Estimates, from a fitted model

For each compound: ML-estimated lattice parameter c [Å]; ML-estimated Debye temperature [K]
Ca2NiGe2O7 (P-42_1m, #113), 5.4, 366
Zr1.6Nb0.4Al0.32Sn0.68C (P6_3/mmc, #194), 17.8, 431
Sb2Pt2FBi (I-42d, #122), 8.1, 198
B2Sn2S5 (P4_12_12, #92), 9.9, 249
P4/mbm Ce26Ge9Te8, 7.1, 198
BaNi2Sn2 (I4/mmm, #139), 10.9, 211
P-4m2 Cr3PtO, 6.3, 376
ordered Ta0.5Nb0.5AlSe4 (P4_2/mnm, #136), 8.7, 220